Approximate values from a learned model for possibly hypothetical materials (not first-principles results).

| Formula | Space group | Functional | Result |
|---|---|---|---|
| Ca4MgAu5 | No. 123 | ML-DFT-r2SCAN | maximum plasma frequency 6.41 eV |
| TaPd5Ga2 | No. 139 | ML-DFT-r2SCAN | density of electronic states at ε_F 0.389 per eV per atom |